Surrogate-model predictions

- SiC (space group F-43m), W(i) carrying total charge +2, 3C: ML-estimated HSE06 migration barrier 2.12 eV